Surrogate-model predictions for known or invented materials (not first-principles results)

melt-quenched amorphous Zr–Ir–Ta–B (55 at.% Zr, 15 at.% Ir, 8 at.% Ta and 22 at.% B) / ML-r2SCAN (remark: a learned potential made the glass) / formation energy: -0.39 eV per atom
glassy W–Ti–P (32 at.% W, 23 at.% Ti and 45 at.% P) / ML-r2SCAN (remark: a learned potential made the glass) / formation energy: -0.46 eV per atom
glassy Cr–Fe–B (42 at.% Cr, 18 at.% Fe and 40 at.% B) / ML-r2SCAN (remark: a learned potential made the glass) / formation energy: 0.02 eV per atom
glassy CH (atomic ratio C:H = 71:29, density 2.084 g/cm³) / ML-r²SCAN+rVV10 (remark: a learned potential made the glass) / formation energy: 0.28 eV per atom
amorphous Sb33Ge9S48Te10 / ML-r²SCAN+rVV10 (remark: a learned potential made the glass) / formation energy: -0.17 eV per atom
glassy B–C (59 at.% B and 41 at.% C, density 2.836 g/cm³) / ML-r²SCAN+rVV10 (remark: a learned potential made the glass) / formation energy: 0.38 eV per atom
amorphous B74P26 oxide / ML-r²SCAN+rVV10 (remark: a learned potential made the glass) / formation energy: -2.44 eV per atom
glassy Zn0.68In0.18Bi0.14Ox / ML-r²SCAN+rVV10 (remark: a learned potential made the glass) / formation energy: -1.55 eV per atom
amorphous P41Ti24Hf19Zr16 oxide / ML-r²SCAN+rVV10 (remark: a learned potential made the glass) / formation energy: -3.09 eV per atom
glassy As–Te–Se (36 at.% As, 21 at.% Te and 43 at.% Se) / ML-r²SCAN+rVV10 (remark: a learned potential made the glass) / formation energy: 0.02 eV per atom
amorphous Hf59Pb23Al18 oxide / ML-r²SCAN+rVV10 (remark: a learned potential made the glass) / formation energy: -3.20 eV per atom
glassy Ge–Sb–Se (29 at.% Ge, 31 at.% Sb and 40 at.% Se) / ML-r²SCAN+rVV10 (remark: a learned potential made the glass) / formation energy: -0.06 eV per atom
glassy Si0.64B0.32Sr0.04Ox / ML-r²SCAN+rVV10 (remark: a learned potential made the glass) / formation energy: -2.87 eV per atom
glassy In0.54Ge0.28Ga0.18Ox / ML-r²SCAN+rVV10 (remark: a learned potential made the glass) / formation energy: -1.81 eV per atom
melt-quenched amorphous Co–Ti–P (55 at.% Co, 21 at.% Ti and 24 at.% P) / ML-r2SCAN (remark: a learned potential made the glass) / formation energy: -0.46 eV per atom
glassy Si0.48B0.45Ge0.07Ox / ML-r²SCAN+rVV10 (remark: a learned potential made the glass) / formation energy: -2.70 eV per atom
glassy Sc–C–O–H (19 at.% Sc, 22 at.% C, 14 at.% O and 45 at.% H, density 2.129 g/cm³) / ML-r²SCAN+rVV10 (remark: a learned potential made the glass) / formation energy: -1.08 eV per atom
amorphous W66Zr24Ga10 / ML-r2SCAN (remark: a learned potential made the glass) / formation energy: 0.27 eV per atom
glassy Ge–Te (7 at.% Ge and 93 at.% Te) / ML-r²SCAN+rVV10 (remark: a learned potential made the glass) / formation energy: 0.12 eV per atom
melt-quenched amorphous Ni–Zr–Fe–Ta (31 at.% Ni, 31 at.% Zr, 27 at.% Fe and 11 at.% Ta) / ML-r2SCAN (remark: a learned potential made the glass) / formation energy: -0.08 eV per atom
melt-quenched amorphous Fe–Ta–B–P (69 at.% Fe, 8 at.% Ta, 6 at.% B and 17 at.% P) / ML-r2SCAN (remark: a learned potential made the glass) / formation energy: -0.10 eV per atom
glassy Ga–Ge–Te–Se (5 at.% Ga, 25 at.% Ge, 9 at.% Te and 61 at.% Se) / ML-r²SCAN+rVV10 (remark: a learned potential made the glass) / formation energy: -0.20 eV per atom
amorphous Y56Ba33W11 oxide / ML-r²SCAN+rVV10 (remark: a learned potential made the glass) / formation energy: -3.43 eV per atom
glassy aluminum calcium oxynitride (Al0.81Ca0.19O0.688N0.478) / ML-r²SCAN+rVV10 (remark: a learned potential made the glass) / formation energy: -2.43 eV per atom